* Pb2PdBr6 (space group P21/c): ML-r²SCAN+rVV10 elastic constant C66 12.6 GPa
* HgGa₂In₄Zn₂Se₆S₆ (space group P4̄2m, No. 111): ML-r²SCAN+rVV10 shifted to the HSE06 gap n_o(589 nm) 2.76